| Crystal | Symmetry | Method | Remark | Result |
|---|---|---|---|---|
| monoclinic Ca₂MgMnSe₄ | #10 | ML-DFT-r2SCAN | - | m_e* 0.6 m_e |
| C(110) [Fd-3m]/BaSnF₆(01-12) [R-3] interface | - | ML-r2SCAN+rVV10 with HSE06 band edges | - | valence band step from BaSnF₆ to C 4.2 eV |
| tetragonal SmCoSi₃ | #107 | ML-DFT-r2SCAN | - | ω_p 4.0 eV |
| CoTi3O8 | P1 | ML-DFT-r2SCAN | - | formation energy -2.7 eV/atom |
| C8H15NO6 | P63/mmc | ML-r2SCANh | - | high-frequency relative permittivity 2.3 |
| Cr₂AlC(10-10) [P6₃/mmc] contact to GaP(100) [F-43m], lattice match 2 | - | ML-r2SCAN+rVV10 with HSE06 band edges | this method failed a lab check | n-type barrier height 1.4 eV |
| hexagonal Nb₂Cu₂W₄O₁₅ | #187 | ML-DFT-r2SCAN | - | formation energy -2.1 eV/atom |
| orthorhombic AgCd₂BS₄ | #31 | ML-DFT-r2SCAN | - | bulk modulus B_0 71 GPa |